# Approximate values from a learned model for materials that may not exist (not simulated directly)

With ML-r2SCAN+rVV10 with HSE06 band edges, we obtain for rhombohedral MnTiO<sub>3</sub> (0001) on top of rhombohedral Bi<sub>2</sub>Se<sub>3</sub> (0001) a barrier height for holes going from MnTiO<sub>3</sub> to Bi<sub>2</sub>Se<sub>3</sub> of 0.23 eV.
With ML-r2SCAN+rVV10 with HSE06 band edges, we obtain for tetragonal PdSe (001) on top of cubic Si (110), fit 4 a barrier height for holes going from PdSe to Si of -0.19 eV.
Calculations on cubic BaF<sub>2</sub> (111) on top of orthorhombic In<sub>4</sub>Te<sub>3</sub> (100) with ML-r2SCAN+rVV10 with HSE06 band edges yield a barrier height for holes going from BaF<sub>2</sub> to In<sub>4</sub>Te<sub>3</sub> of -5.22 eV.
With ML-r2SCAN+rVV10 with HSE06 band edges, we obtain for Fd-3m La2Zr2O7(110) on Pnma Sb2Se3(100) a barrier height for holes going from La<sub>2</sub>Zr<sub>2</sub>O<sub>7</sub> to Sb<sub>2</sub>Se<sub>3</sub> of -1.85 eV.
With ML-r2SCAN+rVV10 with HSE06 band edges, we obtain for Fm-3m Mg2Sn(111) on P63/mmc SrAgP(10-10) a barrier height for holes going from Mg<sub>2</sub>Sn to SrAgP of 0.08 eV.
Calculations on R-3m MgAl2Se4(0001) on R-3m NaHoS2(0001) with ML-r2SCAN+rVV10 with HSE06 band edges (remark: 4f levels left out) yield a barrier height for holes going from MgAl<sub>2</sub>Se<sub>4</sub> to NaHoS<sub>2</sub> of -1.16 eV.
Calculations on Pnma YCrO3(100) on I-42d CuInSe2(110) with ML-r2SCAN+rVV10 with HSE06 band edges yield a barrier height for holes going from YCrO<sub>3</sub> to CuInSe<sub>2</sub> of -1.69 eV.
With ML-r2SCAN+rVV10 with HSE06 band edges, we obtain for P4/nmm LaOCl(001) on P3221 SiO2(10-10) a barrier height for holes going from LaOCl to SiO<sub>2</sub> of 1.39 eV.